Approximate values from a learned model for real and hypothetical materials:

cubic LuMg (111) on trigonal CaZn2As2 (0001) was studied in ML-r²SCAN+rVV10 (remark: this method failed a lab check), where its interface separation energy equals 2.4 J m⁻².

Within ML-r²SCAN, calcium neptunium hafnium nitride (Ca3NpHf2N6) (space group C2/m) is found to have an estimated energy gap of 0.2 eV.

P63/mmc Ti2AlC(0001) on R-3c GaBO3(10-11) was studied in ML-r²SCAN+rVV10 (remark: this method failed a lab check), where its interface separation energy equals 3.1 J m⁻².

Oxygen vacancy migration in lanthanum lutetium tungsten oxide (La3LuW3O15) (space group R-3) (ion charge: -2, path: the easiest) was studied in ML-r²SCAN on a learned potential's paths, where its activation energy for migration equals 0.8 eV.

Within ML-HSE, glassy yttrium oxynitride (N/(N+O) = 0.17) (remark: a learned potential made the glass) is found to have an estimated energy gap including band tails of 3.5 eV.

an orthorhombic Bi2GeO5 (100)/hexagonal MoTe2 (0001) stack, lattice match 2 was studied in ML-r²SCAN+rVV10 with HSE06 band edges, where its valence band offset Ev(Bi2GeO5) − Ev(MoTe2) equals -2.5 eV.

A (01-1) slab of AgAsO3 (space group P-1) was studied in ML-r²SCAN, where its surface energy equals 0.4 J m⁻².

amorphous La48Si43Ta9 oxynitride with 14% N was studied in ML-r²SCAN (remark: a learned potential made the glass), where its estimated energy gap including band tails equals 3.6 eV.

cubic SrTiO3 (110) with a monoclinic CoGe (110) overlayer was studied in ML-r²SCAN+rVV10 with HSE06 band edges (remark: this method failed a lab check), where its electron injection barrier equals 0.2 eV.

Within ML-r²SCAN, Ca and Ta on each other's sites in CaTa2O6 (space group Pnma) (charge: 0) is found to have an antisite pair formation energy (nearby sites) of 4.0 eV.

Within ML-r²SCAN, Ga in the Ru matrix (T = 900 K) is found to have a Gibbs free energy of grain boundary segregation of -0.5 eV.

Ba3GeS (space group P3m1) was studied in ML-r²SCAN+rVV10, where its ΔEf equals -1.3 eV atom⁻¹.

the YOsSe4 bilayer was studied in ML-r²SCAN+rVV10 (remark: this method failed a lab check), where its separation work equals 0.38 J m⁻².

Within ML-HSE, the (001) surface of Tl2Sn3WO9 (space group P212121) (from the bulk band edges) is found to have an E_vac − E_VBM of 5.9 eV.

C in W at 400 K was studied in ML-r²SCAN, where its Gibbs free energy of grain boundary segregation equals -2.8 eV.

Within ML-HSE, Cs6Li2Cu4Te3O3 (space group Amm2) is found to have an estimated energy gap of 2.4 eV.

lanthanum silver selenide (LaAgSe2) (space group P3m1) was studied in ML-r²SCAN, where its bulk modulus K equals 53 GPa.

Within ML-HSE, Ni8TeSe7Cl8 (space group Pmma) is found to have an estimated energy gap of 0.8 eV.

A (100) slab of cesium silver hafnium telluride (CsAg3HfTe4) (space group P-43m) was studied in ML-r²SCAN, where its E_vac − E_VBM equals 3.9 eV.

La3Ti/a-HfO2 was studied in ML-r²SCAN (remark: a learned potential made the glass; this method failed a lab check), where its metal gate effective work function equals 3.3 eV.

Within ML-r²SCAN, a neutral W vacancy in WRuB2 (space group Pnma) (W-rich) is found to have an E_f of 1.3 eV.

Within ML-r²SCAN, La5Au2Si2 (space group Cmce) is found to have a bulk modulus K of 57 GPa.

Within ML-r²SCAN, TiCr2 on β-Ga2O3(100) is found to have a γ_int of -2.1 J m⁻².

amorphous Ta68Fe20Si12 oxide was studied in ML-r²SCAN+rVV10 (remark: a learned potential made the glass), where its modulus of elasticity equals 86 GPa.